ML-r2SCAN meta-GGA predicts that melt-quenched amorphous (Si0.6Ge0.4)O2 (remark: a learned potential made the glass) has a static dielectric constant of 4.42. ML-r2SCAN meta-GGA gives amorphous Ga26Sb11Se63 (remark: a learned potential made the glass) a static dielectric constant of 15.8. ML-r2SCAN meta-GGA predicts that amorphous Sb37K33Mg30 oxide (remark: a learned potential made the glass) has a static dielectric constant of 10.0. ML-r2SCAN meta-GGA predicts that amorphous Hf65Sr26Ba6Co3 oxide (remark: a learned potential made the glass) has a static dielectric constant of 16.3. ML-r2SCAN meta-GGA predicts that melt-quenched amorphous germanium-silicon-selenium (13 at.% Ge, 23 at.% Si and 64 at.% Se) (remark: a learned potential made the glass) has a static dielectric constant of 7.25. ML-r2SCAN meta-GGA predicts that melt-quenched amorphous Ti19.6Mg10.8Al5.2Zr4.4O46.8N13.2 (remark: a learned potential made the glass) has a static dielectric constant of 21.7. ML-r2SCAN meta-GGA gives melt-quenched amorphous Al21.3Hf20.5O29.1N29.1 (remark: a learned potential made the glass) a static dielectric constant of 16.8. ML-r2SCAN meta-GGA gives amorphous B70Ga30 oxynitride with 24% N (remark: a learned potential made the glass) a static dielectric constant of 6.25.